Compound  Symmetry  Functional  Static relative permittivity
intermetallic CsRbAgBi  P2$_{1}$/m  ML-HSEsol  11.7
Mn$_{2}$Sr$_{2}$TeSe$_{2}$F$_{2}$  I4/mmm  ML-r2SCAN and HSE06  19.0
Ga2TaO5  I4/m  ML-r²SCAN  24.7
Rb3KZn2Pb2  Pm  ML-r²SCAN  14.6
KZn4Sb3O12  R3  ML-r²SCAN  10.1
GaAl4Sb5  Imm2  ML-HSEsol  11.7
Mg$_{2}$CuNb$_{2}$O$_{8}$ (magnesium copper niobium oxide)  C2/c  ML-r2SCAN+U and HSE06  16.0
RbPbClO6  P6322  ML-r²SCAN  7.6
Fr$_{3}$Pb$_{2}$F$_{7}$ (francium lead fluoride)  I4/mmm  ML-r²SCAN  19.5
Na₂YScSn₄Cl₁₆  P2/m  ML-r2SCAN+rVV10 and HSE06  15.4
Ba$_{6}$Sb$_{2}$O$_{11}$  P1  ML-r²SCAN  18.9
BeGa2P2O  R3m  ML-r2SCANh  10.8
CdRb$_{2}$SiSe$_{4}$  I$\bar{4}$2m  ML-r2SCANh  7.7
La2ZnO4  C2/m  ML-r²SCAN  17.7
TiRhLaPbO$_{6}$  Pc  ML-r²SCAN  60.3
BiSb$_{3}$Se$_{6}$  P2$_{1}$/m  ML-r2SCAN and r2SCAN+rVV10  77
C$_{4}$H$_{2}$KN$_{3}$O  P2$_{1}$/c  ML-r²SCAN  4.51
Li$_{2}$YBiTe (lithium yttrium bismuth telluride)  P$\bar{3}$m1  ML-r²SCAN  17.7
Ag2MgSiSe4  I-4  ML-r2SCAN+rVV10  8.5
Ag3NbTeSe3  R3m  ML-r²SCAN  6.09
SnAu$_{2}$BaSeS$_{3}$  P1  ML-r2SCAN and r2SCAN+rVV10  12.3
Ni$_{7}$P$_{6}$Se$_{12}$O$_{12}$  C2/m  ML-r2SCAN+U, with HSE06's ε∞  7.4
CaMgAs$_{2}$O$_{7}$  P$\bar{1}$  ML-r²SCAN  9.4
CaMg4Cd3Te3Se5  P-1  ML-r2SCAN and r2SCAN+rVV10  8.5